Si covered by a-Y$_{0.8}$Sm$_{0.2}$O$_{1.5}$ | ML-r2SCAN with hybrid band edges (remark: a learned potential made the glass; this method failed a lab check; 4f levels left out) | electron tunneling barrier: 1.59 eV